Surrogate-model predictions

{"formula": "Bi(0001)/rhombohedral trifluoride-type AlF₃(101̄0) interface", "xc": "estimated r²SCAN+rVV10", "remark": "this method failed a lab check: a work of adhesion's change between two substrates", "reversible work per unit area to separate the interface into two free surfaces [J/m²]": 0.17}
{"formula": "Cmc21 K2S3(100) on Fd-3m C(110)", "xc": "estimated r²SCAN+rVV10", "work per unit area to separate the interface into two free surfaces [J/m²]": 1.25}
{"formula": "film of YAg(110) on PtAs₂(100)", "xc": "estimated r²SCAN+rVV10", "remark": "this method failed a lab check: work of separation", "work per unit area to separate the interface into two free surfaces [J/m²]": 2.63}
{"formula": "film of TaAs₂(201̄) on Ag₃PS₄(100)", "xc": "estimated r²SCAN+rVV10", "remark": "this method failed a lab check: work of separation", "work per unit area to separate the interface into two free surfaces [J/m²]": 0.91}
{"formula": "Cmcm YGe(010) on Fm-3m Pt(111)", "xc": "estimated r²SCAN+rVV10", "work per unit area to separate the interface into two free surfaces [J/m²]": 3.79}
{"formula": "film of BaNbO₃(100) on orthorhombic SrZrO₃(010)", "xc": "estimated r²SCAN+rVV10", "remark": "this method failed a lab check: work of separation", "work per unit area to separate the interface into two free surfaces [J/m²]": 2.86}
{"formula": "Cmcm ZrSi2(010) on Im-3m W(110)", "xc": "estimated r²SCAN+rVV10", "work per unit area to separate the interface into two free surfaces [J/m²]": 5.15}
{"formula": "Pm-3m HoRh(110) on P63/mmc BN(0001)", "xc": "estimated r²SCAN+rVV10", "remark": "this method failed a lab check: work of separation", "work per unit area to separate the interface into two free surfaces [J/m²]": 0.53}
{"formula": "film of Nb(110) on TaVO₅(010)", "xc": "estimated r²SCAN+rVV10", "remark": "this method failed a lab check: work of separation", "work per unit area to separate the interface into two free surfaces [J/m²]": 2.29}
{"formula": "film of Li(110) on CoGe(001)", "xc": "estimated r²SCAN+rVV10", "work per unit area to separate the interface into two free surfaces [J/m²]": 2.43}
{"formula": "film of Sm(0001) on NiSi₂(111)", "xc": "estimated r²SCAN+rVV10", "work per unit area to separate the interface into two free surfaces [J/m²]": 3.57}
{"formula": "Pm-3m TmAu(100) on Pm-3m RbGeI3(100)", "xc": "estimated r²SCAN+rVV10", "remark": "this method failed a lab check: work of separation", "work per unit area to separate the interface into two free surfaces [J/m²]": 1.76}